# Values estimated by a neural network for known or invented materials (not calculations)

a-In0.51Al0.28W0.21Ox; ML-r2SCAN (remark: a learned potential made the glass); static dielectric constant 13.6
zinc carbonate (ZnCO3) (#167), (10-17) face; ML-r2SCAN; surface energy 0.62 J/m²